Surrogate-model predictions

BiTi8O7 (010) on a tetragonal YSi2 (101) substrate by ML-r²SCAN+rVV10 => work of separation 1.57 J/m2
P63/mcm Hf5Ge3(0001) on Fm-3m Au(111) by ML-r²SCAN+rVV10 => work of separation 3.57 J/m2
Tl (0001)/Al2SiO5 (001) (andalusite structure) by ML-r²SCAN+rVV10 (remark: this method failed a lab check: a work of adhesion's change between two substrates) => work of separation 0.51 J/m2
NiAl (111) on a NaHF2 (01-12) substrate by ML-r²SCAN+rVV10 (remark: this method failed a lab check: work of separation) => work of separation 0.77 J/m2
Pnma K2SO4(001) on C2/m AlNbO4(20-1) by ML-r²SCAN+rVV10 => work of separation 0.62 J/m2
SrZn2P2 (0001) on a CaH2 (001) substrate by ML-r²SCAN+rVV10 => work of separation 0.99 J/m2
Co2MnGe (110) on an Ag (110) substrate by ML-r²SCAN+rVV10 => work of separation 2.53 J/m2
BaF2 (110) on a GaP (110) substrate by ML-r²SCAN+rVV10 => work of separation 0.26 J/m2
TaIr3 (111) on a MnAs (10-10) substrate by ML-r²SCAN+rVV10 => work of separation 2.91 J/m2
Fm-3m ScAs(100) on P-6m2 TaN(11-20) by ML-r²SCAN+rVV10 => work of separation 2.14 J/m2
Rh (001)/TiSi-ended Ti5Si3 (0001) (Mn5Si3 structure) by ML-r²SCAN+rVV10 (remark: this method has passed no lab check, and failed one on pairs that react) => work of separation 5.25 J/m2
NdPdBi (110) on a CdF2 (110) substrate by ML-r²SCAN+rVV10 => work of separation 1.8 J/m2
LaN (100) on a Cu2ZnSnS4 (001) substrate by ML-r²SCAN+rVV10 => work of separation 1.63 J/m2
CuAl (001) on a SrP (10-10) substrate by ML-r²SCAN+rVV10 (remark: this method failed a lab check: work of separation) => work of separation 1.72 J/m2
CaMoO4 (101) on a Si (100) substrate by ML-r²SCAN+rVV10 => work of separation 0.89 J/m2
TiAl(101) on VN(110) (rock salt structure) by ML-r²SCAN+rVV10 (remark: this method has passed no lab check, and failed one on pairs that react) => work of separation 3.76 J/m2
CdBr2 (0001) [4H polytype] on a SrTe (100) substrate by ML-r²SCAN+rVV10 => work of separation 0.25 J/m2
FeCo (110) on a V3Si (100) substrate by ML-r²SCAN+rVV10 => work of separation 4.54 J/m2
Sc5Ge3 (0001) on a PbI2 (0001) [4H polytype] substrate by ML-r²SCAN+rVV10 (remark: this method failed a lab check: work of separation) => work of separation 1.43 J/m2
TaO2 (110) on a Ta2AlC (0001) substrate by ML-r²SCAN+rVV10 => work of separation 3.12 J/m2
Y2BiO2 (101) on a Pd (100) substrate by ML-r²SCAN+rVV10 => work of separation 2.14 J/m2
C2/m TaSb2(001) on I-42d SiO2(110) by ML-r²SCAN+rVV10 (remark: this method failed a lab check: work of separation) => work of separation 2 J/m2
ScB2 (10-11) on a hexagonal MoS2 (0001) substrate by ML-r²SCAN+rVV10 (remark: this method failed a lab check: work of separation) => work of separation 0.94 J/m2
TiW (100) [bcc (100)] on a TiRu (110) substrate by ML-r²SCAN+rVV10 => work of separation 4.35 J/m2
In(101) on TaN-ended Ta2N(10−11) (ε-Fe2N structure) by ML-r²SCAN+rVV10 (remark: this method has passed no lab check, and failed one on pairs that react) => work of separation 1.86 J/m2
MgS (100) on a Sb2Se3 (101) substrate by ML-r²SCAN+rVV10 => work of separation 0.24 J/m2
Pm-3m HoTl(100) on I4/mmm Na2HgO2(001) by ML-r²SCAN+rVV10 (remark: this method failed a lab check: work of separation) => work of separation 2.59 J/m2
PtTe2 (0001) on a MgO (100) substrate by ML-r²SCAN+rVV10 (remark: this method failed a lab check: work of separation) => work of separation 0.35 J/m2
ScSb (100) on a Mo3B2 (201) substrate by ML-r²SCAN+rVV10 => work of separation 2.24 J/m2
Ni5Ge3 (100) on a Co2FeAl (111) substrate by ML-r²SCAN+rVV10 => work of separation 4.07 J/m2
hexagonal YSi2 (10-10) on a KAlF4 (001) substrate by ML-r²SCAN+rVV10 (remark: this method failed a lab check: work of separation) => work of separation 0.14 J/m2
TiSi2 (111) [Fddd] on an YB2 (11-20) substrate by ML-r²SCAN+rVV10 => work of separation 2.95 J/m2